Surrogate-model predictions

Q: What does ML-HSE06 give for a nearest-neighbor pair of Ta on the Hf site and an As atom occupying an O site in monoclinic HfO2 [P21/c]?
A: The binding energy of the +4 complex is -0.36 eV.